Estimated by a model fitted to DFT

Within estimated r2SCAN+rVV10, Pb (110)/YB6 (110) is found to have a work of separation of 1.31 J/m². Within estimated r2SCAN+rVV10, I4/mcm CuAl2(211) on R-3m KTbS2(10-14) (remark: this method failed a lab check: work of separation) is found to have a work of separation of 0.94 J/m². Within estimated r2SCAN+rVV10, Y(0001) on B-ended ReB2(0001) (rhenium diboride structure) (remark: this method has passed no lab check, and failed one on pairs that react) is found to have a work of separation of 3.84 J/m². P6/mmm ScB2(10-11) on Fm-3m LaTe(100) was studied in estimated r2SCAN+rVV10, where its work of separation equals 1.98 J/m². Within estimated r2SCAN+rVV10, Ni3Si (110)/NiB (110) is found to have a work of separation of 4.99 J/m². Within estimated r2SCAN+rVV10, CoSi2 (111)/Mo2N (101) is found to have a work of separation of 4.25 J/m². Within estimated r2SCAN+rVV10, Pb(111) on MgCO3(10−14) (calcite structure) (remark: this method failed a lab check: a work of adhesion's change between two substrates) is found to have a work of separation of 0.33 J/m². Sc5Ge3 (10-10)/CsS (011) was studied in estimated r2SCAN+rVV10 (remark: this method failed a lab check: work of separation), where its work of separation equals 1.8 J/m². HfSi (001)/Si (111) was studied in estimated r2SCAN+rVV10 (remark: this method failed a lab check: work of separation), where its work of separation equals 3.04 J/m². Mn2Au (001)/PaN (100) was studied in estimated r2SCAN+rVV10, where its work of separation equals 2.51 J/m². Pm-3n Mo3Si(100) on P-421m AgYTe2(001) was studied in estimated r2SCAN+rVV10 (remark: this method failed a lab check: work of separation), where its work of separation equals 1.95 J/m². Within estimated r2SCAN+rVV10, Ni2Ge (100)/HfO2 (010) [Pbca] (remark: this method failed a lab check: work of separation) is found to have a work of separation of 1.35 J/m². Within estimated r2SCAN+rVV10, C2/m CuAl(001) on F-43m CdS(110) (remark: this method failed a lab check: work of separation) is found to have a work of separation of 1.49 J/m². Ir(111) on Li2O(110) (antifluorite structure) was studied in estimated r2SCAN+rVV10 (remark: this method failed a lab check: a work of adhesion's change between two substrates), where its work of separation equals 1.46 J/m². Fd-3m LaRh2(111) on Pm-3m TmIn3(111) was studied in estimated r2SCAN+rVV10, where its work of separation equals 2.48 J/m². Within estimated r2SCAN+rVV10, I4/mcm CuAl2(110) on P212121 BaSiO3(001) (remark: this method failed a lab check: work of separation) is found to have a work of separation of 1.05 J/m². Within estimated r2SCAN+rVV10, Hf (10-11)/TlBiS2 (01-12) (remark: this method failed a lab check: work of separation) is found to have a work of separation of 2.52 J/m². Within estimated r2SCAN+rVV10, Ta5N6 (0001)/Ta2AlC (0001) is found to have a work of separation of 2.95 J/m². Within estimated r2SCAN+rVV10, Hf (0001)/La2Si2O7 (011) (remark: this method failed a lab check: work of separation) is found to have a work of separation of 1.37 J/m². TaB2 (10-11)/NiAs (10-10) was studied in estimated r2SCAN+rVV10, where its work of separation equals 1.79 J/m². YNi2 (100)/K2PtS2 (001) was studied in estimated r2SCAN+rVV10 (remark: this method failed a lab check: work of separation), where its work of separation equals 1.28 J/m². Within estimated r2SCAN+rVV10, Hf(0001) on Sr-ended SrMoO3(001) (cubic perovskite structure) (remark: this method has passed no lab check, and failed one on pairs that react) is found to have a work of separation of 1.77 J/m². Within estimated r2SCAN+rVV10, R-3m PtTe(0001) on Fm-3m Ir(110) is found to have a work of separation of 2.38 J/m². Within estimated r2SCAN+rVV10, Nb3Au (110)/ZrGe (010) is found to have a work of separation of 4.22 J/m². Within estimated r2SCAN+rVV10, GeSe (100)/Ag2O (100) is found to have a work of separation of 1.44 J/m². Within estimated r2SCAN+rVV10, P63/mmc Ru(0001) on P21 Te2O5(100) (remark: this method failed a lab check: work of separation) is found to have a work of separation of 2.48 J/m². Within estimated r2SCAN+rVV10, Fe (100)/IrSi (011) is found to have a work of separation of 3.58 J/m². Within estimated r2SCAN+rVV10, P6/mmm SrPd5(10-10) on Im-3m W(100) is found to have a work of separation of 5.02 J/m². Within estimated r2SCAN+rVV10, Fmmm Rb2P3(111) on Pm-3m SrTiO3(100) is found to have a work of separation of 0.78 J/m². FeNi (100)/Hf (10-11) was studied in estimated r2SCAN+rVV10, where its work of separation equals 4.4 J/m². Within estimated r2SCAN+rVV10, P-6m2 WN(10-10) on Immm Na2PtO2(011) (remark: this method failed a lab check: work of separation) is found to have a work of separation of 0.82 J/m². Within estimated r2SCAN+rVV10, YPO4 (100)/NiF2 (110) is found to have a work of separation of 0.74 J/m².